{"compound": "rhombohedral Pd8MgCa3", "space_group": "R3m, #160", "method": "ML-r2SCAN", "T_lum (film thickness 10 nm) [%]": 31.4}
{"compound": "orthorhombic Cu5Al9HfNd", "space_group": "Pnma, #62", "method": "ML-r2SCAN", "T_lum (film thickness 10 nm) [%]": 15.8}
{"compound": "monoclinic Zn2InBa2", "space_group": "C2/m, #12", "method": "ML-r2SCAN", "T_lum (film thickness 10 nm) [%]": 33.6}
{"compound": "tetragonal AgNb3N", "space_group": "I4/mcm, #140", "method": "ML-r2SCAN", "T_lum (film thickness 10 nm) [%]": 18.9}
{"compound": "rhombohedral Pu3YTe4", "space_group": "R-3m, #166", "method": "ML-r²SCAN+rVV10", "T_lum (film thickness 10 nm) [%]": 61.6}
{"compound": "monoclinic Ni14Mg2SrP6", "space_group": "C2/m, #12", "method": "ML-r2SCAN", "T_lum (film thickness 10 nm) [%]": 30.2}
{"compound": "tetragonal CoYSi3", "space_group": "I4mm, #107", "method": "ML-r2SCAN", "T_lum (film thickness 10 nm) [%]": 17.3}
{"compound": "cubic Sn2CoTi2Se14", "space_group": "Fd-3m, #227", "method": "ML-r2SCAN", "T_lum (film thickness 10 nm) [%]": 38.4}
{"compound": "Y6SiBi2", "space_group": "P-62m", "method": "ML-r2SCAN", "T_lum (film thickness 10 nm) [%]": 35.0}
{"compound": "tetragonal Sn2MnTa5", "space_group": "P-4m2, #115", "method": "ML-r2SCAN", "T_lum (film thickness 10 nm) [%]": 19.1}
{"compound": "BaZn3Sn2", "space_group": "C2/m", "method": "ML-r2SCAN", "T_lum (film thickness 10 nm) [%]": 16.2}
{"compound": "orthorhombic Ru2Nb3Ti3", "space_group": "Immm, #71", "method": "ML-r2SCAN", "T_lum (film thickness 10 nm) [%]": 14.3}